Machine-learning estimates for possibly hypothetical materials (not simulated directly).

magnesium tantalum platinum carbide Mg2Ta2PtC14 in Pm / ML-r²SCAN / estimated Eg^SOC: 0.01 eV
CoHPdW2 in R-3 / ML-r²SCAN (remark: probably metallic, and in good metals electrons carry most of the heat) / theoretical minimum κL: 1.05 W/(m K)
CaGe2NbO7 in C2 / ML-r²SCAN / elastic stiffness C13: 107 GPa
intermetallic La4Mg3In2 in C2/m / ML-r²SCAN / N(EF) including spin-orbit coupling: 0.74 per eV per atom
SrZrNSF in P1 / ML-r2SCAN+U and HSE06 / ionic dielectric constant: 15.8
rubidium thallium aluminum fluoride RbTl2AlF6 in R-3m / ML-r²SCAN / ab-plane hole mass: 3.07 m₀
intermetallic Ba2ZnGa3V4 in P-4m2 / ML-r²SCAN / absorption cross section per unit volume of a small sphere in water from 400 to 700 nm: 14.3 μm²/μm³
Fr3HCl2 in P-3m1 / ML-r2SCAN+rVV10 shifted to the HSE06 gap / estimated excess of the optical onset over the energy gap: 0.334 eV